Estimates for ideal, clean interfaces

* tetragonal Nb3B2 (110) covered by orthorhombic BaAg2 (112): surrogate r²SCAN+rVV10 ideal work of separation (W_sep) 2.4 J/m2
* half-Heusler LiAlSi (110) covered by orthorhombic RbO (011): surrogate r²SCAN+rVV10 ideal work of separation (W_sep) 0.3 J/m2
* cubic ThN (100) covered by cubic SrPd2 (111): surrogate r²SCAN+rVV10 ideal work of separation (W_sep) 1.6 J/m2
* cubic CoSi2 (111) covered by monoclinic CuAl (001): surrogate r²SCAN+rVV10 ideal work of separation (W_sep) 2.5 J/m2
* trigonal SrZn2As2 (10-11) covered by triclinic HfZrO4 (101) [baddeleyite (-101)]: surrogate r²SCAN+rVV10 ideal work of separation (W_sep) 1 J/m2
* monoclinic InTaO4 (010) covered by cubic Ni3Ge (100): surrogate r²SCAN+rVV10 (remark: this method failed a lab check: work of separation) ideal work of separation (W_sep) 2.2 J/m2
* P63/mmc Ti(0001) on I4/mmm Gd2BiO2(101): surrogate r²SCAN+rVV10 ideal work of separation (W_sep) 2.9 J/m2
* orthorhombic KAuO2 (011) covered by cubic HfO2 (111): surrogate r²SCAN+rVV10 ideal work of separation (W_sep) 0.9 J/m2